Estimated by a model fitted to DFT

At the estimated HSE06 level, the Y<sub>Ga</sub>–W<sub>In</sub> complex in InGaZnO<sub>4</sub> (indium gallium zinc oxide) (P2/m) (chemically ordered alloy) shows a pair binding energy (energy released on pairing) for W<sub>In</sub><sup>2+</sup> + Y<sub>Ga</sub><sup>0</sup> -> (W<sub>In</sub>-Y<sub>Ga</sub>)<sup>2+</sup> of 0.15 eV.